Estimates for ideal, clean interfaces

compound, functional, remark, work of separation [J/m²]
TaIrTe4(001) on YbHg(100), ML-estimated r2SCAN+rVV10, -, 1.52
Zr5Te4(100) on ZnSe(110), ML-estimated r2SCAN+rVV10, this method failed a lab check: work of separation, 0.75
Na(110) on GaN(11−20) (wurtzite structure), ML-estimated r2SCAN+rVV10, this method failed its lab check, 0.96
Pt3Ge2(001) on Nb3Au(111), ML-estimated r2SCAN+rVV10, -, 3.96
Im-3m W(110) on P-62m Pt2Ge(10-11), ML-estimated r2SCAN+rVV10, -, 4.46
CaAg(010) on Cu3Au(111), ML-estimated r2SCAN+rVV10, -, 2.05
TaAs2(20-1) on GdNbO4(110), ML-estimated r2SCAN+rVV10, this method failed a lab check: work of separation, 0.63
Yb(100) on RbF(100), ML-estimated r2SCAN+rVV10, this method failed a lab check: work of separation, 0.62
Fm-3m Pt(100) on Fm-3m Ca(111), ML-estimated r2SCAN+rVV10, -, 4
tetragonal MoO2(001) on YB2(10-11), ML-estimated r2SCAN+rVV10, -, 3.32
fcc Co(111) on Tl(10-10), ML-estimated r2SCAN+rVV10, -, 2.04
CuZn(110) on AlF3(01−12) (rhombohedral trifluoride structure), ML-estimated r2SCAN+rVV10, this method failed a lab check: a work of adhesion's change between two substrates, 0.28
Fm-3m NbN(100) on Pnma Pt2Ge3(100), ML-estimated r2SCAN+rVV10, -, 1.87
Sr2Sn(001) on KBrO3(11-20), ML-estimated r2SCAN+rVV10, -, 1.87
interface between Zn(0001) and MoC(10−10) (tungsten carbide structure), ML-estimated r2SCAN+rVV10, "this method has passed no lab check, and failed one on pairs that react", 2.01
Pm(0001) on LaMg2(100), ML-estimated r2SCAN+rVV10, -, 1.92